Surrogate-model predictions for known or invented materials.

We ran ML-DFT (r2SCAN) on Sr₂Ca₃Ni₅N₃O₂ (space group P4/nmm) and found that its shear modulus is 57 GPa.
When an InₓGa₁₋ₓAs (x = 0.6875)/In₀.₉₃₇₅Al₀.₀₆₂₅As₀.₅Sb₀.₅ heterostructure grown on GaSb(110) is calculated with ML-HSE06 with spin–orbit coupling (remark: this method failed a lab check), the VBM of In₀.₆₈₇₅Ga₀.₃₁₂₅As relative to In₀.₉₃₇₅Al₀.₀₆₂₅As₀.₅Sb₀.₅ is -0.40 eV.
When Hf₀.₆Rh₀.₄O₁.₁N₀.₄₇ on top of GaN is calculated with ML-r²SCAN with hybrid band edges (remark: a learned potential made the glass; this method failed a lab check), the CBO (Hf₀.₆Rh₀.₄O₁.₁N₀.₄₇ relative to GaN) is 0.47 eV.
When ordered CuGeAs₀.₅P₁.₅ (space group C2) is calculated with ML-DFT (r2SCAN), the plasma frequency is 4.11 eV.
When La₀.₆B₀.₄O₁.₅ on top of GaAs is calculated with ML-r²SCAN with hybrid band edges (remark: a learned potential made the glass; this method failed a lab check), the CBO (La₀.₆B₀.₄O₁.₅ relative to GaAs) is 2.52 eV.
When Zn4Te3Se (space group P-43m) is calculated with ML-r²SCAN+rVV10, quasi-harmonic to first order, the direction-averaged linear expansion coefficient αL(300 K) computed with the r2SCAN functional is 8.0 ppm/°C.
When Pr₂ScInO₆ (space group P2₁/c) is calculated with ML-hybrid DFT (HSE06), the high-frequency relative permittivity is 4.20.
When a-Ge₀.₁₇Sb₀.₄₁S₀.₄₂ is calculated with ML-r²SCAN with HSE06's shift (remark: a learned potential made the glass; this method failed a lab check), the estimated Tauc gap energy ET is 0.68 eV.
When the (211) surface of RbV4O9 (space group Pmc21) (from the bulk band edges) is calculated with ML-hybrid DFT (HSE06), the VBM depth below vacuum is 6.89 eV.
When amorphous Sn12Si88 is calculated with ML-r²SCAN+rVV10 (remark: a learned potential made the glass), the elastic modulus is 92 GPa.
When 1L-WSe₂ in contact with Cu(111) is calculated with ML-r²SCAN+rVV10 with HSE06 band edges (remark: this method failed a lab check), the n-type barrier height is 0.65 eV.
We ran ML-HSE06 on a learned potential's paths on Se vacancy hopping in Ag₇Te₂Se₂ (space group Cm) (ion charge: -2, path: the easiest) and found that its diffusion barrier is 0.92 eV.
When Tb(SO₃)F (space group P2₁/m) is calculated with ML-hybrid DFT (HSE06), the static dielectric constant is 7.1.
When the (110) face of FeNiAl₂ (space group P4/mmm) is calculated with ML-DFT (r2SCAN), the electron work function is 4.75 eV.
When Ta5VMo6 (space group Immm) is calculated with ML-DFT (r2SCAN), the shear modulus is 74 GPa.
We ran ML-r²SCAN+rVV10 on Y₃GaO (space group Cmcm) and found that its enthalpy of formation is -1.62 eV atom⁻¹.
We ran ML-DFT (r2SCAN) on SrGaNiSbTeO₈ (space group Cc) and found that its electron effective mass is 1.10 m_e.
We ran ML-DFT (r2SCAN) on Ti₃SnB (space group P6₃/mmc) and found that its estimated band gap Eg is 0.00 eV.
When Ag2CdGeTe2Se2 (space group C2) is calculated with ML-r²SCAN+rVV10, the electron effective mass is 0.080 m_e.
We ran ML-DFT (r2SCAN) on PbTi deposited on HfO₂ (remark: a learned potential made the glass; this method failed a lab check) and found that its metal gate effective work function is 3.74 eV.
When a neutral Ti monovacancy in TiNi₃ (space group Pm3̄m) (μ_Ti at the Ti-rich limit) is calculated with ML-DFT (r2SCAN), the formation energy E_f is 3.00 eV.
We ran ML-r²SCAN+rVV10 with HSE06 band edges on a hcp Er(0001)/tetragonal SnO(001) Schottky contact (remark: this method failed a lab check; 4f levels left out) and found that its n-type barrier height is -0.15 eV.
When Co(0001) on a Na₂O(110) substrate is calculated with ML-r²SCAN+rVV10 with HSE06 band edges, the n-type barrier height is 0.57 eV.
We ran ML-r²SCAN+rVV10 with HSE06 band edges on P-3m1 CaMg2Bi2(10-11) on Pna21 BeSiN2(100) and found that its VBM of CaMg₂Bi₂ relative to BeSiN₂ is 3.21 eV.
When amorphous silicon aluminum oxynitride (Al/(Si+Al) = 0.27, N/(N+O) = 0.39) is calculated with ML-DFT (r2SCAN) (remark: a learned potential made the glass), the energy of formation is -2.14 eV atom⁻¹.
We ran ML-DFT (r2SCAN) on the (201) face of SmPd₂Al (space group Pnma) and found that its electron work function is 3.67 eV.
When Sm2(SeO3)3 (space group P-1) is calculated with ML-DFT (r2SCAN), the hole effective mass mh* is 5.5 m_e.
When Sr₁₀CuB₅N₁₂ (space group C2/m) is calculated with ML-DFT (r2SCAN), the estimated band gap Eg is 1.67 eV.
When Mg6Ga6Ag4Se3S14 (space group P21/m) (at 300 K) is calculated with ML-r²SCAN+rVV10, the lattice thermal conductivity without isotope scattering is 1.04 W/(m·K).
When KBiIrO6 (space group P1) (at 300 K) is calculated with ML-DFT (r2SCAN), the lattice thermal conductivity without isotope scattering is 2.24 W/(m·K).
When BaAl2S4 (space group Pnma) is calculated with ML-DFT (r2SCAN), the high-frequency relative permittivity is 4.62.
We ran ML-r²SCAN+rVV10 on Sn₂Sb (space group P3̄m1) and found that its estimated band gap Eg is 0.00 eV.